Formula  Space group  Method  Rms Fermi velocity [×10⁵ m/s]
Mg3IrPd2In3  P-62m  ML-r²SCAN  6.72
TlRhSbO6  R3m  ML-r2SCAN+U  1.18